Neural-network predictions for real and hypothetical materials (not simulated directly).

ML-r2SCAN predicts that a neutral Ca vacancy in GaCaPd2Si (C2, No. 5) (Ca-rich conditions) has an E_form of 3.34 eV.